These calculated values have been blurred a little, so none is exact.

Here the electron barrier for amorphous In0.8Nb0.2O1.7 on 4H-SiC (remark: a learned potential made the glass; this method failed a lab check: barrier for electrons) is given by approximate r2SCAN with hybrid band edges as -2.1 eV.
Here the electron barrier for the tetragonal MoSi$_2$(001)/orthorhombic LaBO$_3$(101) interface (remark: this method failed a lab check: a barrier's change between two metals on one substrate) is given by approximate r2SCAN+rVV10 with HSE06 band edges as about 2.44 eV.
The approximate r2SCAN+rVV10 with HSE06 band edges value of the electron barrier for Fm-3m Pt(111) on P63/mmc BN(0001) (remark: this method failed a lab check: a barrier's change between two metals on one substrate) is about 3.98 eV.
Applied to a LaC$_2$/InAlAs$_2$(110) stack (remark: this method failed its lab check), approximate r2SCAN with HSE06 band edges gives the electron barrier as about 0.46 eV.
The approximate r2SCAN with HSE06 band edges data give the electron barrier for a La$_3$Sn$_7$/AlN(10$\bar{1}$0) stack (remark: this method failed its lab check) as about 2.38 eV.
As for the monoclinic Nb$_2$Se$_3$(10$\bar{1}$)/half-Heusler TaRuSb(110) interface (remark: this method failed a lab check: a barrier's change between two metals on one substrate), the electron barrier with approximate r2SCAN+rVV10 with HSE06 band edges comes out at about 0.88 eV.
For a system consisting of Ir on N-terminated diamond(001) (remark: this method failed its lab check), the approximate r2SCAN with HSE06 band edges electron barrier is 3.42 eV.
What does approximate r2SCAN+rVV10 with HSE06 band edges give for the electron barrier of CuPd(110) on HfO2(001) (tetragonal zirconia structure)? about 2.0 eV.
The entry for a Pb/AlP(110) stack (remark: this method failed a lab check: a barrier's change between two contacts on one III–V crystal; this method failed a lab check: a barrier's change between two nitrides or other such compounds on Si or Ge) records the approximate r2SCAN with HSE06 band edges electron barrier as about 1.02 eV.
Using approximate r2SCAN with HSE06 band edges, we find that the electron barrier for a LaSi$_2$/β-Ga$_2$O$_3$(100) stack (remark: this method failed its lab check) is 0.20 eV.
For YGa2 on Si(110) (remark: this method failed its lab check), the electron barrier at the approximate r2SCAN with HSE06 band edges level of theory is about -0.16 eV.
We consider a BaSi$_6$/SiGe(001) stack, for which the approximate r2SCAN with HSE06 band edges electron barrier is 0.6 eV.
For a Tl/GaN(000$\bar{1}$) stack (remark: this method failed its lab check), the approximate r2SCAN with HSE06 band edges electron barrier is about 2.22 eV.
Approximate r2SCAN+rVV10 with HSE06 band edges electron barrier for a Ru(0001) coating on Li$_3$PO$_4$(010): 3.4 eV.
The approximate r2SCAN+rVV10 with HSE06 band edges functional places the electron barrier for the cubic LaCd(110)/bixbyite Dy$_2$O$_3$(110) interface (remark: this method failed a lab check: a barrier's change between two metals on one substrate; 4f levels left out) at 1.08 eV.
